compound & symmetry & functional & result \\
\hline
ErTbRbKSe$_4$ & Cc & ML-r²SCAN & bulk elastic modulus 39 GPa \\
Ti$_2$ZnTa$_3$ & P4/mmm & ML-r²SCAN & shear modulus G 50 GPa \\